Estimates for ideal, clean interfaces

compound & theory & work of separation [J/m²] \\
\hline
cubic ScPdSb(110)/cubic GaP(110) stack & estimated r²SCAN+rVV10 & 1.4 \\
orthorhombic Pt$_{3}$Ge$_{2}$(001)/cubic LiZn(111) stack & estimated r²SCAN+rVV10 & 2 \\
R-3m CdCN2(01-12) on Fm-3m GeTe(110) & estimated r²SCAN+rVV10 & 0.4 \\
Cmcm Pd3Te2(010) on R-3c Zr3O(10-11) & estimated r²SCAN+rVV10 & 3.4 \\